Estimates for ideal, clean interfaces

[surrogate r2SCAN+rVV10] TiN(100) (Fm-3m) on top of RuAl(111) (Pm-3m): work of separation = 2.91 J/m²
[surrogate r2SCAN+rVV10] Zr5Al3C(0001) (P6_3/mcm) on top of Ge4As2Te7(0001) (R-3m) (remark: this method failed a lab check: work of separation): work of separation = 2.44 J/m²
[surrogate r2SCAN+rVV10] P63/mmc Ta4AlC3(0001) on I4/mcm Pt3Ge(211): work of separation = 4.98 J/m²
[surrogate r2SCAN+rVV10] Sc2C(0001) (P-3m1) on top of MoN(10-10) (P6_3mc): work of separation = 3.84 J/m²
[surrogate r2SCAN+rVV10] CuBS2(101) (I-42d) on top of MnS(100) (Fm-3m): work of separation = 0.71 J/m²
[surrogate r2SCAN+rVV10] P4/mmm FeNi(001) on P-3m1 NiTe2(0001): work of separation = 1.94 J/m²
[surrogate r2SCAN+rVV10] ZrAl3(001) (I4/mmm) on top of CrB(111) (Cmcm): work of separation = 3.6 J/m²
[surrogate r2SCAN+rVV10] Cmcm Pd3S(110) on Fm-3m La(111): work of separation = 3.96 J/m²
[surrogate r2SCAN+rVV10] NaBr(110) (Fm-3m) on top of Ba2ZnO3(010) (C2/c): work of separation = 0.38 J/m²
[surrogate r2SCAN+rVV10] Ru(10-10) (P6_3/mmc) on top of TaB(111) (Cmcm): work of separation = 5.48 J/m²
[surrogate r2SCAN+rVV10] SrSn2As2(0001) (R-3m) on top of Sr2Sn(100) (Pnma) (remark: this method failed a lab check: work of separation): work of separation = 0.68 J/m²
[surrogate r2SCAN+rVV10] TiSi2(001) (Fddd) on top of Mg2NF(100) (I4_1/amd) (remark: this method failed a lab check: work of separation): work of separation = 1.54 J/m²